These calculated values have been blurred a little, so none is exact

{"compound": "diamond-cubic Ge", "system": "N_Ge–V_Ge complex", "method": "approximate HSE06", "pair binding energy (positive means attraction) for N_Ge[+] + V_Ge[-] -> (N_Ge–V_Ge)[0] [eV]": 2.34}
{"compound": "α-Al2O3", "system": "Hf_Al–Y_Al complex", "method": "approximate HSE06", "remark": "some electrons of Hf_Al–Y_Al(-2) may be the host's own; some electrons of Hf_Al–Y_Al(-3) may be the host's own", "(2-/3-) charge transition level above the VBM [eV]": 7.9}
{"compound": "diamond cubic Si", "system": "Sn_Si–Na_i complex", "method": "approximate HSE06", "pair binding energy (positive means attraction) for Sn_Si[0] + Na_i[+] -> (Sn_Si–Na_i)[+] [eV]": 0.17}
{"compound": "rhombohedral perovskite LaAlO3", "system": "Ca_La–Ca_La complex", "method": "approximate HSE06", "(+/0) charge transition level below the CBM [eV]": 5.55}
{"compound": "4H-SiC", "space_group": "#186", "system": "Ti_Si–V_Si complex", "method": "approximate HSE06", "remark": "Ti_Si–v_Si(-1) can rearrange into a lower defect; Ti_Si–v_Si can rearrange into a lower defect; v_Si can rearrange into a lower defect", "pair binding energy (positive means attraction) for Fermi level in the middle of the gap [eV]": 0.57}
{"compound": "MgO", "space_group": "#225", "system": "B_Mg–Ga_Mg complex", "method": "approximate HSE06", "pair binding energy (positive means attraction) for Fermi level in the middle of the gap [eV]": 0.32}
{"compound": "ordered crystalline InGaZnO4", "space_group": "#10", "system": "hydrogen interstitial migration, 1+ charge state", "method": "approximate r²SCAN", "migration energy barrier along the [0 1 0] direction [eV]": 0.55}
{"compound": "α-quartz SiO2", "space_group": "P3221", "system": "C on Si's site next to a vacancy of Si", "method": "approximate HSE06", "remark": "C_Si–v_Si(-2) has rearranged away from the named sites; the host may rearrange around C_Si–v_Si(-2); C_Si–v_Si(-2) may not be converged; C_Si–v_Si can rearrange into a lower defect; the host may rearrange around v_Si(-2)", "pair binding energy (positive means attraction) for C_Si[0] + V_Si[2-] -> (C_Si–V_Si)[2-] [eV]": 1.01}
{"compound": "wurtzite AlN", "system": "Be_Al–V_Al complex", "method": "approximate HSE06", "remark": "Be_Al–v_Al can rearrange into a lower defect", "(0/-) charge transition level above the VBM [eV]": 1.88}
{"compound": "monoclinic ZrO2", "space_group": "#14", "system": "iron interstitial migration, neutral charge state, unpaired electrons: 2", "method": "approximate HSE06", "E_m in the (1 0 0) plane [eV]": 2.09}
{"compound": "molybdenite (MoS2)", "space_group": "#194", "system": "N_S–Nb_Mo complex", "method": "approximate HSE06", "pair binding energy (positive means attraction) for N_S[-] + Nb_Mo[-] -> (N_S–Nb_Mo)[2-] [eV]": -0.8}
{"compound": "zinc-blende GaAs", "system": "As_Ga–Mg_Ga complex", "method": "approximate HSE06", "pair binding energy (positive means attraction) for As_Ga[+] + Mg_Ga[-] -> (As_Ga–Mg_Ga)[0] [eV]": 0.38}
{"compound": "β-Si3N4", "system": "C_Si–H_i complex", "method": "approximate HSE06", "pair binding energy (positive means attraction) for C_Si[0] + H_i[-] -> (C_Si–H_i)[-] [eV]": 1.6}
{"compound": "beta-Ga2O3", "space_group": "C2/m", "system": "C on O's site next to interstitial Ga", "method": "approximate HSE06", "remark": "C_O–Ga_i(+6) may not be converged", "pair binding energy (positive means attraction) for C_O[3+] + Ga_i[3+] -> (C_O–Ga_i)[6+] [eV]": -1.68}
{"compound": "HfO2", "space_group": "Pca21", "system": "F on O's site next to interstitial O", "method": "approximate HSE06", "remark": "the host may rearrange around F_O–O_i(-3)", "pair binding energy (positive means attraction) for F_O[-] + O_i[2-] -> (F_O–O_i)[3-] [eV]": 1.12}
{"compound": "wurtzite GaN", "space_group": "#186", "system": "Be_Ga–Cd_Ga complex", "method": "approximate HSE06", "remark": "the host may rearrange around Be_Ga–Cd_Ga(+1)", "(+/-) charge transition level above the VBM [eV]": 0.45}